Estimates for ideal, clean interfaces

When Pm-3m CoAl(110) on I-42d CuGaS2(101) is calculated with ML-r²SCAN+rVV10 (remark: this method failed a lab check: work of separation), the work of separation is 1.6 J/m².